Surrogate-model predictions

ML-predicted HSE06 run on 3C-SiC in F-43m, B_C-Ba_Si pair finished: binding energy (Fermi level at the conduction band's bottom) = -0.32 eV
ML-estimated HSE06 run on monoclinic HfO2 in P21/c, extra, interstitial lithium atom paired with interstitial manganese finished: binding energy for all-neutral constituents = 1.53 eV